an ML model of the study of a defect (r²SCAN, against HSE06's band edges) predicts that a Cl_i center in CuGe12P3Si16 (P1) (remark: further charges may be stable) has a defect formation energy at mid-gap under the most favorable growth conditions of 2.98 eV.
ML-r²SCAN with HSE06's shift gives amorphous Al58Hf42 oxynitride with 49% N (remark: a learned potential made the glass; this method failed a lab check) an estimated optical band gap (Tauc) of 3.77 eV.
ML-r²SCAN with HSE06 band edges predicts that an O_i center in Gd2O7Si2 (Fd-3m) (remark: further charges may be stable) has a (1+/0) defect level above the top of the valence band of 0.86 eV.
ML-r2SCAN gives Co2CrRu3Sc3 (Pmn21) a shear elastic modulus of 55 GPa.
ML-r²SCAN with hybrid band edges predicts that amorphous Zr0.8Ta0.2Se2.1 on GaN (remark: a learned potential made the glass; this method failed a lab check) has an electron tunneling barrier of 0.76 eV.
ML-r2SCAN predicts that AuHf12N4Zr8 (P31m) has a formation energy from the elements of -0.71 eV per atom.
ML-r²SCAN+rVV10 gives Pb(111) on OsO2(110) (rutile structure) (remark: this method failed a lab check) a W_sep of 1.54 J m-2.
ML-r2SCAN gives Co2InO4Y (P-3m1) a hole effective mass of 2.77 m0.